Surrogate-model predictions

formula & system & functional & binding energy (positive if they attract) (Fermi level at the conduction band's bottom) [eV] \\
\hline
wurtzite AlN & arsenic-for-nitrogen substitution neighboring an indium-for-aluminum substitution (AsN–InAl) & ML-predicted HSE06 & -0.07 \\